Task: estimate the ML model of the study of adsorption in HSE06+D4 (starting from r²SCAN's structures) result for the (101̄) surface plane of BiCl₃ [#12].
Answer: adsorption energy of F by HSE06+D4 1.69 eV

Task: estimate the ML model of the study of adsorption in HSE06+D4 (starting from r²SCAN's structures) result for the (001) surface plane of Hf₇Mg₆Pt₆Hg₂Sn₇ [#38].
Answer: adsorption energy of F by HSE06+D4 -1.63 eV

Q: What does ML-r2SCAN give for the (151) surface plane of Ca₃Se [#63]?
A: The adsorption energy of O by r2SCAN is -3.46 eV.

Task: estimate the ML-r2SCAN result for the (010) surface plane of BiNbO₄ [#13].
Answer: adsorption energy of O by r2SCAN 3.22 eV

Q: What does an ML model of the study of adsorption in HSE06 (starting from r²SCAN+rVV10's structures) give for the (001) surface plane of Ta₁₁ReGe₂₄ [#21]?
A: The adsorption energy of COOH by HSE06 is -1.36 eV.

Q: What does ML-r2SCAN give for the (01-12) surface of NpCuSe2 [R-3m]?
A: The adsorption energy of OOH by r2SCAN is 3.33 eV.

Task: estimate the ML-RPBE result for the (001) surface of PuNb2Ru3 [P4/mmm].
Answer: adsorption energy of H by RPBE -0.56 eV

Task: estimate the ML-RPBE result for the (0001) surface plane of Ca₂Sc₅C₄ [#164].
Answer: adsorption energy of H by RPBE -0.78 eV

Task: estimate the ML model of the study of adsorption in HSE06 (starting from r²SCAN's structures) result for the (010) surface plane of V₂Pd₃Pt [#52].
Answer: adsorption energy of F by HSE06 -0.92 eV

Q: What does an ML model of the study of adsorption in HSE06 (starting from r²SCAN+rVV10's structures) give for the (101) surface plane of NiMn₃N₄ [#139]?
A: The adsorption energy of S by HSE06 is -0.52 eV.

Task: estimate the ML-RPBE result for the (015) surface of In3BiS2 [Immm].
Answer: adsorption energy of H by RPBE 0.39 eV

Task: estimate the ML model of the study of adsorption in HSE06 (starting from r²SCAN's structures) result for the (001) surface plane of DyTeSb [#139].
Answer: adsorption energy of H2O by HSE06 -0.72 eV